# Predictions of a model fitted to DFT for real and hypothetical materials

an ML model of the study of a defect (r2SCAN+rVV10, against HSE06's band edges) run on Bi2Te2Se (R-3m), H interstitial (remark: further charges may be stable) finished: defect's formation energy in mid-gap, under the growth that favours it = 1.51 eV
ML-r2SCAN with HSE06 band edges run on La2MoO6 (P212121), interstitial La, in the growth that favours it most (remark: further charges may be stable) finished: formation energy with Fermi level in mid gap = 0.22 eV
an ML model of the study of a defect (r2SCAN, against HSE06's band edges, with one trapped carrier's self-interaction removed) run on CrSi35C36 (P3m1), interstitial H (remark: further charges may be stable) finished: defect's formation energy in mid-gap, under the growth that favours it = 2.33 eV
an ML model of the study of a defect (r2SCAN, against HSE06's band edges, with one trapped carrier's self-interaction removed) run on Zn2PN3 (Cmc21), Li on Zn's site (remark: further charges may be stable) finished: defect's formation energy in mid-gap, under the growth that favours it = 0.34 eV
ML-r2SCAN with HSE06 band edges run on CaSr2O3 (P-3m1), F on O's site, in the growth that favours it most (remark: further charges may be stable) finished: formation energy with Fermi level in mid gap = -1.12 eV
ML-r2SCAN with HSE06 band edges run on Hf3GeSe8 (P-1), interstitial Hf, in the growth that favours it most (remark: further charges may be stable) finished: formation energy with Fermi level in mid gap = 1.41 eV
ML-r2SCAN with HSE06 band edges run on Ca3Ti2O7 (Cmc21), F on O's site, in the growth that favours it most (remark: further charges may be stable) finished: formation energy with Fermi level in mid gap = -1.93 eV
ML-r2SCAN+rVV10 with HSE06 band edges run on CdHgZn2Se4 (I-42m), Hg-site vacancy, in the growth environment that most promotes this defect (remark: further charges may be stable) finished: formation energy with Fermi level in mid gap = 1.46 eV
ML-r2SCAN+rVV10 with HSE06 band edges run on BiZnSr2P (P2_1/m), substitutional Zr on the Bi site, in the growth environment that most promotes this defect (remark: further charges may be stable) finished: formation energy with Fermi level in mid gap = 3.40 eV
an ML model of the study of a defect (r2SCAN+rVV10, against HSE06's band edges) run on NbTaNa2O4 (Pmma), H interstitial (remark: further charges may be stable) finished: defect's formation energy in mid-gap, under the growth that favours it = 2.69 eV
ML-r2SCAN+rVV10 with HSE06 band edges run on Bi2OS2 (P4/nmm), P on Bi's site, in the growth that favours it most (remark: further charges may be stable) finished: formation energy with Fermi level in mid gap = 1.54 eV
ML-r2SCAN with HSE06 band edges run on cesium metatitanate (Cmcm), Cs interstitial, in the growth environment that most promotes this defect (remark: further charges may be stable) finished: formation energy with Fermi level in mid gap = 1.65 eV
ML-r2SCAN with HSE06 band edges run on CaSiO3 (P21/c), interstitial H, in the growth that favours it most (remark: further charges may be stable) finished: formation energy with Fermi level in mid gap = 1.08 eV
ML-r2SCAN+rVV10 with HSE06 band edges run on CeCs3S3 (P2_1/m), Ce-site vacancy, in the growth environment that most promotes this defect (remark: further charges may be stable) finished: formation energy with Fermi level in mid gap = 1.31 eV
ML-r2SCAN with HSE06 band edges run on MgCu2SiSeS3 (Cm), Cl interstitial, in the growth environment that most promotes this defect (remark: further charges may be stable) finished: formation energy with Fermi level in mid gap = 3.09 eV
an ML model of the study of a defect (r2SCAN+rVV10, against HSE06's band edges) run on ScNa3I6 (P-31c), Cl interstitial (remark: further charges may be stable) finished: defect's formation energy in mid-gap, under the growth that favours it = 1.43 eV
ML-r2SCAN+rVV10 with HSE06 band edges run on NbAgRb2S4 (Fddd), substitutional Ti on the Nb site, in the growth environment that most promotes this defect (remark: further charges may be stable) finished: formation energy with Fermi level in mid gap = 0.19 eV
ML-r2SCAN with HSE06 band edges run on SrLa2O4 (Fd-3m), P on O's site, in the growth that favours it most (remark: further charges may be stable) finished: formation energy with Fermi level in mid gap = 2.56 eV
an ML model of the study of a defect (r2SCAN, against HSE06's band edges) run on anosovite-type tantalum(V) nitride, Ti interstitial (remark: further charges may be stable) finished: defect's formation energy in mid-gap, under the growth that favours it = -0.61 eV
ML-r2SCAN with HSE06 band edges run on SrGa2MgN4 (I-42m), Ga-site vacancy, in the growth environment that most promotes this defect (remark: further charges may be stable) finished: formation energy with Fermi level in mid gap = 4.08 eV
ML-r2SCAN with HSE06 band edges run on Ca2SnO4 (Cmce), Br on O's site, in the growth that favours it most (remark: further charges may be stable) finished: formation energy with Fermi level in mid gap = 1.39 eV
ML-r2SCAN with HSE06 band edges run on AlCa3N3 (P2_1/c), substitutional La on the Ca site, in the growth environment that most promotes this defect (remark: further charges may be stable) finished: formation energy with Fermi level in mid gap = 0.23 eV
ML-r2SCAN with HSE06 band edges run on lanthanum borate (P2_1/m), H interstitial, in the growth environment that most promotes this defect (remark: further charges may be stable) finished: formation energy with Fermi level in mid gap = 1.36 eV
ML-r2SCAN with HSE06 band edges run on Zn4MgS5 (P3m1), substitutional Ir on the Mg site, in the growth environment that most promotes this defect (remark: further charges may be stable) finished: formation energy with Fermi level in mid gap = 1.64 eV
ML-r2SCAN with HSE06 band edges run on Ag2ZnY2Se5 (Cm), Se vacancy, in the growth that favours it most (remark: further charges may be stable) finished: formation energy with Fermi level in mid gap = 2.42 eV
ML-r2SCAN+rVV10 with HSE06 band edges run on In2GeS (P-4m2), substitutional Mg on the In site, in the growth environment that most promotes this defect (remark: further charges may be stable) finished: formation energy with Fermi level in mid gap = 1.66 eV
ML-r2SCAN with HSE06 band edges run on Lu3NaRbB3O10 (P1), Rb-site vacancy, in the growth environment that most promotes this defect (remark: further charges may be stable) finished: formation energy with Fermi level in mid gap = -0.28 eV
ML-r2SCAN with HSE06 band edges run on AgHg2InSe4 (I-42m), La on Hg's site, in the growth that favours it most (remark: further charges may be stable) finished: formation energy with Fermi level in mid gap = 0.88 eV
an ML model of the study of a defect (r2SCAN, against HSE06's band edges) run on wurtz-stannite CdCu2SiSe4, H interstitial (remark: further charges may be stable) finished: defect's formation energy in mid-gap, under the growth that favours it = 1.83 eV
ML-r2SCAN+rVV10 with HSE06 band edges run on InSbS (C2/m), substitutional Br on the S site, in the growth environment that most promotes this defect (remark: further charges may be stable) finished: formation energy with Fermi level in mid gap = 0.67 eV
ML-r2SCAN with HSE06 band edges run on Hg2Be3Mg5S10 (Pna2_1), S interstitial, in the growth environment that most promotes this defect (remark: further charges may be stable) finished: formation energy with Fermi level in mid gap = 1.49 eV
ML-r2SCAN with HSE06 band edges run on AlScCO (P6_3mc), substitutional Ca on the Sc site, in the growth environment that most promotes this defect (remark: further charges may be stable) finished: formation energy with Fermi level in mid gap = 1.20 eV